Output of a DFT surrogate for possibly hypothetical materials (not first-principles results):

ML-HSE06 predicts that a (131)-oriented Hg₂NaBr₃ surface [Cmcm, No. 63] (from the bulk band edges) has a valence band maximum below the vacuum level of 6.72 eV. ML-r²SCAN gives an AuGa gate electrode on amorphous Al₂O₃, interfacial oxygen 7 nm⁻² (remark: a learned potential made the glass) a work of adhesion W_ad for rigid separation of 2.89 J m-2. ML-HSE06 predicts that ErVO4 [I41/a] (remark: 4f levels left out) has an estimated E_g of 4.25 eV. ML-r2SCAN, quasi-harmonic to first order predicts that Ga3O3P [P63/m] has an average linear CTE at 300 K (r2SCAN) of 3.9 10⁻⁶/K.